Estimated by a model fitted to DFT

crystal  theory  remark  ideal work of separation [J/m^2]
ZnV<sub>2</sub>O<sub>6</sub>(001) (C2/m)/MgWO<sub>4</sub>(010) (P2/c)  ML-estimated r2SCAN+rVV10  -  0.77
Mg<sub>2</sub>Sn(110) (Fm-3m)/Rb<sub>2</sub>S(110) (Fm-3m)  ML-estimated r2SCAN+rVV10  -  0.56
Fm-3m K2PtCl6 (110) with a Cmcm CrB (111) overlayer  ML-estimated r2SCAN+rVV10  this method failed a lab check: work of separation  0.62
BaZnOS(010) (Cmcm)/PbTiO<sub>3</sub>(100) (Pm-3m)  ML-estimated r2SCAN+rVV10  -  0.63
AlP(110) (F-43m)/AgCl(110) (Fm-3m)  ML-estimated r2SCAN+rVV10  -  1.48
Sc<sub>3</sub>InN(111) (Pm-3m)/HfRu(110) (Pm-3m)  ML-estimated r2SCAN+rVV10  -  3.46
NdTe(100) (Fm-3m)/Ta<sub>3</sub>Al<sub>2</sub>C(100) (P4<sub>1</sub>32)  ML-estimated r2SCAN+rVV10  -  1.96
Pt(100) (Fm-3m)/Nb(110) (Im-3m)  ML-estimated r2SCAN+rVV10  -  6.39
MnPt(110) (P4/mmm)/NiSb(10-10) (P6<sub>3</sub>/mmc)  ML-estimated r2SCAN+rVV10  -  2.3
MgO(100) (Fm-3m)/Rb<sub>2</sub>Te(110) (Fm-3m)  ML-estimated r2SCAN+rVV10  -  0.3
Pd(111) bonded to rhenium diboride-type ReB<sub>2</sub>(11−20)  ML-estimated r2SCAN+rVV10  this method has passed no lab check, and failed one on pairs that react  4.6
NiSi<sub>2</sub>(110) (Fm-3m)/YAlO<sub>3</sub>(100) (Pnma)  ML-estimated r2SCAN+rVV10  this method failed a lab check: work of separation  1.39
Zr<sub>5</sub>Ge<sub>3</sub>(10-10) (P6<sub>3</sub>/mcm)/BaSrTi<sub>2</sub>O<sub>6</sub>(100) (I4mm) [perovskite (110)]  ML-estimated r2SCAN+rVV10  this method failed a lab check: work of separation  2.61
P63/mmc PtSn(10-10) on Pnma IrSi(011)  ML-estimated r2SCAN+rVV10  -  2.63
Pnma TcP3(100) on R-3m B6As(0001)  ML-estimated r2SCAN+rVV10  -  3.95
Ccce AuSn4(010) on Fm-3m LiI(100)  ML-estimated r2SCAN+rVV10  this method failed a lab check: work of separation  0.27